Estimated by a model fitted to DFT

crystal; space group; system; theory; result
rutile GeO2; -; one Al atom in place of a host Ge atom immediately neighbouring one Cr atom in an interstitial position; ML-predicted HSE06; binding energy evaluated at mid-gap 1.15 eV
crystalline InGaZnO4, with Ga and Zn ordered in rows; -; N on O's site next to Ti on Zn's site; ML-estimated HSE06; E_B (neutral) 2.09 eV
polar orthorhombic HfO2; -; Mn_Hf-V_O complex; ML-estimated HSE06; binding energy (positive if they attract) (Mn_Hf(-3) + v_O(0) → Mn_Hf–v_O(-3)) 0.66 eV
β-Ga2O3; C2/m; Si occupying one Ga site immediately neighbouring Ni at an interstitial site; ML-estimated HSE06; binding energy, neutral complex from neutral partners 0.02 eV
anatase TiO2; -; B substituting for Ti adjacent to Nb substituting for Ti; estimated HSE06; pair binding energy (B_Ti(0) + Nb_Ti(+1) → B_Ti–Nb_Ti(+1)) 0.15 eV
α-quartz SiO2; P3221; nearest-neighbour configuration of Na at an interstitial site and one As atom in place of a host Si atom; ML-predicted HSE06; equilibrium binding energy at the conduction band's bottom 0.82 eV
zinc-blende SiGe; F-43m; La_Ge substitution paired with an extra, interstitial Be atom, an ordered alloy; estimated HSE06; equilibrium binding energy at the valence band's top 0.42 eV
zinc-blende ZnS; F-43m; nearest-neighbour pair of the F-on-S substitution and a single O atom replacing S; ML-predicted HSE06; binding energy (positive if they attract) (Fermi level at the valence band's top) 0.22 eV
β-Si3N4; -; C occupying one N site immediately neighbouring substitutional Li on the Si site; ML-predicted HSE06; binding energy of the pair in charge state -1 1.77 eV
hexagonal La2O3; -; Ge substituting for La next to a Sc atom occupying a La site; ML-estimated HSE06; binding energy (positive if they attract) (Ge_La(+1) + Sc_La(+1) → Ge_La–Sc_La(+2)) 0.35 eV
rutile SnO2; -; C on the O sublattice with an interstitial Li atom as its nearest neighbour; ML-predicted HSE06; fixed-charge binding energy for C_O(-1) + Li_i(+1) → C_O–Li_i(0) 0.54 eV
4H-SiC; -; O_C-Cu_i complex; estimated HSE06; binding energy of the neutral pair 1.71 eV
rock-salt MgO; -; one Br atom in place of a host O atom paired with substitutional Zn on the Mg site at nearest-neighbour distance; ML-predicted HSE06; binding energy (positive if they attract) (Br_O(+1) + Zn_Mg(0) → Br_O–Zn_Mg(+1)) 0.63 eV
bulk hexagonal BN; -; carbon substituting for boron paired with an extra, interstitial chlorine atom; estimated HSE06; binding energy (Fermi level at the conduction band's bottom) 0.91 eV
wurtzite ZnO; P63mc; Mg replacing a Zn atom paired with a Ti atom occupying a Zn site; ML-predicted HSE06; binding energy (positive if they attract) (Mg_Zn(0) + Ti_Zn(+1) → Mg_Zn–Ti_Zn(+1)) -0.01 eV
HfZrO4; Pc; B_Zr-I_O complex, an ordered alloy; ML-estimated HSE06; energy released by the reaction B_Zr(-1) + I_O(+3) → B_Zr–I_O(+2) 3.32 eV
silicon; -; Sb occupying one Si site adjacent to the Pd-on-Si substitution; ML-estimated HSE06; E_B (neutral) 0.85 eV
w-AlN; -; Fe substituting for Al next to a Cr_i interstitial; ML-HSE06; defect-pair binding energy for Fe_Al(-1) + Cr_i(0) → Fe_Al–Cr_i(-1) 1.05 eV
rhombohedral LaAlO3; -; Ca at a La site next to substitutional P on the Al sublattice; ML-estimated HSE06; binding energy at E_F = mid-gap 0.38 eV
monoclinic ZrO2; P21/c; Sc on Zr's site next to interstitial O; ML-predicted HSE06; neutral binding energy 0.9 eV
tungstenite (WS2); P63/mmc; Y at a site normally held by W with the W vacancy as its nearest neighbour; surrogate HSE06; energy released by the reaction Y_W(-1) + v_W(0) → Y_W–v_W(-1) 1.76 eV
orthorhombic Si2N2O; -; Ge_Si-N_O pair; ML-predicted HSE06; binding energy with the Fermi level at mid-gap 0.29 eV
bulk 2H-WSe2; -; As_Se-Mg_W complex; ML-estimated HSE06; complex binding energy with E_F at the conduction band's bottom -1.25 eV
diamond-cubic Ge; -; substitutional C on the Ge site adjacent to an extra Cu atom between lattice sites; ML-HSE06; charge-conserving binding energy for C_Ge(0) + Cu_i(+1) → C_Ge–Cu_i(+1) 0.03 eV
wurtzite GaN; -; nearest-neighbour configuration of interstitial Li and an extra H atom between lattice sites; ML-predicted HSE06; binding energy evaluated at mid-gap -0.23 eV
HfSiO4; I41/amd; Ba-on-Hf substitution in the first coordination shell of Mg substituting for Hf; ML-predicted HSE06; pair binding energy for a Fermi level at mid-gap -1.01 eV
θ-Al2O3; C2/m; S on O's site next to Se on O's site; ML-predicted HSE06; energy released by the reaction S_O(+2) + Se_O(+2) → S_O–Se_O(+4) -0.33 eV
tetragonal SnO; -; first-neighbour pair formed by substitutional Na on the Sn site and As substituting for Sn; ML-estimated HSE06; binding energy (positive if they attract) (between neutral defects) 1 eV
cubic InP; F-43m; nearest-neighbour pair of a single La atom replacing In and substitutional Ti on the In site; estimated HSE06; complex binding energy, La_In(0) + Ti_In(+1) → La_In–Ti_In(+1) 0.12 eV
zinc-blende GaP; F-43m; substitutional B on the Ga site in the first coordination shell of N occupying one P site; ML-estimated HSE06; charge-conserving binding energy for B_Ga(0) + N_P(0) → B_Ga–N_P(0) -0.33 eV
diamond; -; Cl_C-S_C complex; ML-predicted HSE06; reaction energy gain for Cl_C(-2) + S_C(0) → Cl_C–S_C(-2) 4.99 eV
bixbyite In2O3; -; complex of chlorine in place of one oxygen atom and a nitrogen atom occupying an oxygen site; ML-predicted HSE06; binding energy (attraction positive) for Cl_O(+1) + N_O(0) → Cl_O–N_O(+1) 0.07 eV